# Machine-learning estimates for real and hypothetical materials (not simulated directly)

[ML-r²SCAN+U] Y(SeO3)F (P21/c): highest Γ-point LO phonon wavenumber = 869 cm^-1
[ML-DFT (r2SCAN)] tetragonal BaTa2O6 (barium metatantalate) (P4/mmm): highest Γ-point LO phonon wavenumber = 913 cm^-1
[ML-r²SCAN+rVV10] GaTeBr (Pnnm): highest Γ-point LO phonon wavenumber = 278 cm^-1
[ML-r²SCAN+U] Mn3AlIn8Fe7O28 (P1): highest Γ-point LO phonon wavenumber = 698 cm^-1
[ML-r²SCAN+U] orthorhombic PbZnVO4(OH) (lead zinc vanadate hydroxide) (P212121): highest Γ-point LO phonon wavenumber = 3212 cm^-1
[ML-DFT (r2SCAN)] tetragonal LiCu2SbS4 (I-42m): highest Γ-point LO phonon wavenumber = 390 cm^-1
[ML-DFT (r2SCAN)] BPH6 (R3): highest Γ-point LO phonon wavenumber = 2866 cm^-1
[ML-DFT (r2SCAN)] Ba5V3S12F (P63/m): highest Γ-point LO phonon wavenumber = 530 cm^-1
[ML-r²SCAN+U] Co2WSrO6 (R3): highest Γ-point LO phonon wavenumber = 810 cm^-1
[ML-DFT (r2SCAN)] Na2Li4Ag2PdF18 (Cm): highest Γ-point LO phonon wavenumber = 648 cm^-1
[ML-DFT (r2SCAN)] cubic K2NaAgF6 (Fm-3m): highest Γ-point LO phonon wavenumber = 536 cm^-1
[ML-DFT (r2SCAN)] tetragonal TbPO4 (terbium phosphate) (I41/amd): highest Γ-point LO phonon wavenumber = 1171 cm^-1
[ML-DFT (r2SCAN)] Cs7RbNa7LiO8 (Cmc21): highest Γ-point LO phonon wavenumber = 521 cm^-1
[ML-r²SCAN+rVV10] monoclinic Al3Ag3Te2S20 (Cm): highest Γ-point LO phonon wavenumber = 513 cm^-1
[ML-DFT (r2SCAN)] MgZrSeO6 (P-31c): highest Γ-point LO phonon wavenumber = 753 cm^-1
[ML-DFT (r2SCAN)] cubic NaSm3F10 (Fm-3m): highest Γ-point LO phonon wavenumber = 504 cm^-1